# Neural-network predictions for possibly hypothetical materials (not first-principles results)

[ML-DFT-r2SCAN] ScIr2Si2 in I4/mmm, tetragonal: Fermi velocity v_F (rms) = 5.78 ×10⁵ m/s
[ML-r²SCAN+rVV10] Ag2CuSbTe4 in I-42m, tetragonal: CIELAB lightness L* = 61.8